Formula & Symmetry & Method & Remark & Result \\
\hline
TlScS2O8F2 & No. 14 & ML-r²SCAN+rVV10 & - & average electron effective mass 1.3 m_0 \\
KH3Br4 & No. 167 & ML-r²SCAN+rVV10 & - & modulus of rigidity (G) 4.4 GPa \\
HgAg2GeSeS3 & No. 8 & ML-DFT (r2SCAN) & - & total (electronic + ionic) dielectric constant 15 \\
a-ZrO2-SiO2-TiO2 (molar ratio 48:47:5) & - & ML-DFT (r2SCAN) & a learned potential made the glass & static dielectric constant ε0 11 \\